Approximate values: calculated results with some random noise added.

The approximate PBE0 functional places the transition level above valence band (-1/-3) for the O–C complex (O_N–C_B) in c-boron nitride (remark: C_B–O_N(-3) has rearranged away from the named sites; some electrons of C_B–O_N(-3) may be the host's own) at about 5.94 eV.
What does approximate r2SCAN with HSE06 band edges give for the hole barrier of a crystalline RuZn/a-Al₂O₃ gate stack, with 4.5 interfacial O atoms per nm² (remark: a learned potential made the glass; doubtful)? 2.91 eV.
This section concerns sample 4 of the contact of amorphous Ti₀.₅₀(Si,Ge)0.50 on Si₀.₅Ge₀.₅ with Ge replaced by Se at plane 5, site 3 (1 Ge and 3 Si neighbours), whose shift of the electron barrier in approximate r2SCAN (VASP, relaxed) is about -0.49 eV.
Going by approximate r2SCAN (VASP, relaxed), the segregation energy from the bulk for substitutional As on Si site 1 of plane 1, with 4 Si nearest neighbors, in sample 4 of an amorphous Y₀.₃₃Si₀.₆₇ contact to Si should be -0.37 eV.
